{"compound": "monoclinic TiHfSc₄N₆", "space_group": "C2/m", "method": "ML-DFT (r2SCAN)", "predicted band-gap energy [eV]": 0.00}